To the reader: each result here is what a machine-learned model estimates the named functional would give, not a calculation or measurement. Some random noise has been added.

In this work, the work of separation (relaxed, with the impurity staying on whichever surface gives the lower energy) for CoSi(001) (FeSi structure) covered first with Cl at 0.38 monolayer coverage and then with Ga(010) (remark: not checked against measurements) at the ML-r2SCAN level is about 1.50 J/m².
In this work, the interfacial dopant segregation energy for the W_i defect placed at the PdSi-on-Ge(001) interface (remark: an idealized interface) at the ML-r2SCAN level is -2.7 eV.
ML-HSE06 | an interstitial Li atom and Ge substituting for W on neighbouring sites in WS2 (P63/mmc) | pair binding energy (neutral charge states, negative if unbound) | 0.9 eV
The ML-r2SCAN number for the minimum segregation energy (interface minus semiconductor interior, at the most favourable site) of substitutional N at the interface between Pt3In and Si(001) (remark: an idealized interface) is -2.5 eV.
The predicted impurity-modified work of separation for an overlayer of NiAl(110) on LiAlO2(100) (γ-LiAlO2 structure) with 5.5 atoms of B per square nanometre at the buried interface (remark: this method failed a lab check: a work of adhesion's change between two substrates), using ML-r2SCAN+rVV10, is about 0.6 J/m2.
With exchange and correlation described by ML-HSE06, the defect binding energy (pair and separate parts all uncharged, positive means bound) for Se on the Ge sublattice paired with Mg occupying one Si site at nearest-neighbour distance in SiGe, ordered as zinc blende (the real alloy is random) is about 2.86 eV.
As for a single SBi3V defect in Ge (Fd-3m), the total complex binding energy (summed formation energies of the neutral constituents minus that of the neutral cluster) with ML-HSE06 comes out at about 6.7 eV.
Next is Sb occupying one Ge site and interstitial H on neighbouring sites in germanium, where ML-HSE06 puts the binding energy (drop in energy from two distant neutral defects to one neutral pair) at about 0.2 eV.
